Machine-learning estimates for possibly hypothetical materials

Crystal; Space group; Method; Birefringence
NiTePdO6; P42nm; ML-HSE06; 0.217
Ni7Co2O9 (nickel cobalt oxide); Fm-3m; ML-HSE06; 0.000
Sr3Cr2O6 (strontium chromium oxide); P2_1; ML-HSE06, of the electrons alone, at long wavelengths; 0.111
BaThN2 (barium thorium nitride); R-3m; ML-r2SCANh, of the electrons alone, at long wavelengths; 0.076
Al2BeCuLiS5; P2_1; ML-r2SCAN, of the electrons alone, at long wavelengths; 0.036
SrCaO4; P-1; ML-r²SCAN; 0.121
Pr2Ta2O7 (praseodymium tantalum oxide); Fd-3m; ML-HSE06; 0.024
GdSiBO5; P3_1; ML-HSE06; 0.023
BaSrGe; P-1; ML-r²SCAN; 0.333
Mg3MnS4; P-43m; ML-HSE06; 0.000
PbSnO3 (lead tin oxide); C2; ML-r2SCANh, of the electrons alone, at long wavelengths; 0.064
CsPdBr3 (cesium palladium bromide); Ibam; ML-HSE06; 0.313
AlSe2 (aluminum selenide); C2/m; ML-r2SCAN and r2SCAN+rVV10; 0.619
As2ScInSe6; R3; ML-HSE06; 0.527
FeGeAsO6; P42nm; ML-HSE06; 0.122
AgTi2As3O12; R-3c; ML-HSE06; 0.045
LaAsSe3; Pna2_1; ML-r2SCANh, of the electrons alone, at long wavelengths; 0.077
ZrSO5; C2/c; ML-HSE06; 0.118
LaNbO4 (lanthanum niobium oxide); P2/c; ML-HSE06; 0.104
KAg2NbSe4 (potassium silver niobium selenide); Ama2; ML-r2SCAN and r2SCAN+rVV10; 0.136
Th2BaB2O8; R-3m; ML-r2SCAN, of the electrons alone, at long wavelengths; 0.040
Fr2PdF6 (francium palladium fluoride); Cmce; ML-r²SCAN; 0.027
KCaF3 (potassium calcium fluoride); P4/mbm; ML-HSE06; 0.002
Tl2Se2O7; P1; ML-HSE06; 0.075